All results below come from a machine-learned surrogate that estimates what the named method would give; none is a calculation or measurement. Some random noise has been added.

For reference, the surrogate HSE06 binding energy for Hf at a site normally held by Mo and a vacancy on the S sublattice in adjacent positions in the bulk 2H-MoS2 lattice (remark: all defects neutral) is 1.6 eV.
Applied to substitutional Se on the Si site at the interface between LaRh3 and Si(111) (remark: an idealized interface), surrogate r2SCAN gives the dopant segregation energy (positive if the dopant prefers the semiconductor interior to every interface site) as about -2.3 eV.
Next is Ag(111) bonded to MoB(112) (α-MoB structure) with 1.0e15 C atoms per square centimetre in between (remark: not checked against measurements), where surrogate r2SCAN puts the work of adhesion (energy per area to part the interface into relaxed surfaces, leaving the impurity where the energy is lower) at 0.87 J/m2.
With the surrogate HSE06 functional, the binding energy (separated minus paired, all defects neutral) for the nearest-neighbour pair of the Ge_Si substitutional defect and substitutional Zn on the Si site in SiC (P63mc) works out to 0.6 eV.
The table lists the surrogate HSE06 defect-pair binding energy for a complex of the Li_i defect and a single Te atom replacing Ge at nearest-neighbour separation in Ge (Fd-3m) (remark: all defects neutral) as 0.31 eV.
The table lists the surrogate HSE06 capture energy (drop in energy on adding one neutral interstitial to the neutral cluster) for Mo at an interstitial site held at the Te3V complex in Ge (Fd-3m) as 1.8 eV.
The surrogate HSE06 functional places the defect-pair binding energy for the Ni_i defect and Mo occupying one Ge site in adjacent positions in the Ge lattice (remark: all defects neutral) at 1.2 eV.
When Pd(001) on RuO2(110) (rutile structure) with 11.2 atoms/nm² of Al between them (remark: this method has passed no lab check, and failed one on pairs that react) is treated with surrogate r2SCAN+rVV10, the film-substrate work of separation (including relaxation, with the impurity remaining on the surface where it is more stable) is 3.96 J/m2.
For one W atom in an interstitial position paired with the vanadium interstitial at nearest-neighbour distance in In0.5Ga0.5As, with In and Ga in alternate (001) planes (the real alloy is mostly random), the surrogate HSE06 neutral complex binding energy is about 1.8 eV.
Estimated trapping energy (energy released when the neutral cluster binds one more neutral interstitial) for Cu at an interstitial site held at a vacancy whose nearest neighbours include three N in silicon (surrogate HSE06): 2.51 eV.
For the segregation energy (final minus initial energy as the dopant leaves the semiconductor interior for the best interface site) for the C-on-Si substitution at the junction of W and Si(111) (remark: an idealized interface), the surrogate r2SCAN value is 0.1 eV.
With the surrogate r2SCAN functional, the interfacial work of separation for an interface holding 10.5 P atoms per square nanometre between W(110) and N-ended tungsten carbide-type TaN(10-12) (remark: not checked against measurements) works out to 1.35 J/m².
